Source of all values: a machine-learned model estimating the named method's output, not calculations or measurements. Some random noise has been added.

For In(101) on Ti-ended Ti5Si3(0001) (Mn5Si3 structure) with C at 1.00 monolayer coverage between them (remark: this method has passed no lab check, and failed one on pairs that react), the ML-estimated r2SCAN+rVV10 relaxed adhesion energy (work per area to split the interface, minimized over which surface keeps the impurity) is 1.2 J/m2.
Within the ML-estimated r2SCAN+rVV10 approximation, the relaxed work of separation (cost per unit area of detaching the film, with the impurity on the more favourable face) for NiAl(110) in contact with TiB(101) (FeB structure) across an interface containing H at 5.8 atoms per nm² (remark: this method has passed no lab check, and failed one on pairs that react) takes the value 1.88 J/m².
The table lists the ML-estimated r2SCAN+rVV10 interfacial work of separation (both surfaces relaxed, impurity retained by the one that binds it more strongly) for NiAl(110) on anti-CdI2-type Ta2C(01-12) with N at an areal density of 5.9 nm^-2 between them (remark: this method has passed no lab check, and failed one on pairs that react) as about 1.75 J/m².
According to ML-estimated r2SCAN, the relaxed separation energy per unit area for Sr(001) in contact with rock salt-type TiC(001) across an interface containing F at a dose of 4.5e14 cm^-2 (remark: not checked against measurements) equals about 1.3 J/m².
Density functional theory with ML-estimated r2SCAN puts the relaxed work of separation (cost per unit area of detaching the film, with the impurity on the more favourable face) for a film of In(101) on BaF2(111) (fluorite structure) with a sheet density of 1.1e15 B atoms per cm² at the interface (remark: not checked against measurements) at 0.24 J/m².
For Cr(110) on N-ended Ti3AlN(001) (antiperovskite structure) with Cl at a dose of 3.0e14 cm^-2 between them (remark: this method has passed no lab check, and failed one on pairs that react), the interfacial work of separation at the ML-estimated r2SCAN+rVV10 level of theory is 1.6 J/m².
The value we adopt for the ML-estimated r2SCAN+rVV10 work of separation (relaxed separated slabs minus the joined interface, per unit area, with the impurity on its preferred side) of Al-ended 211 MAX-type Nb2AlC(0001) covered first with 0.42 ML of F and then with Au(001) (remark: this method has passed no lab check, and failed one on pairs that react) is 2.1 J/m².
Modelling a film of V(110) on LaInO3(100) (orthorhombic perovskite structure) with 1.4e15 C atoms per square centimetre at the interface (remark: not checked against measurements) with ML-estimated r2SCAN, one finds that the interfacial work of separation (both surfaces relaxed, impurity retained by the one that binds it more strongly) is 0.67 J/m2.
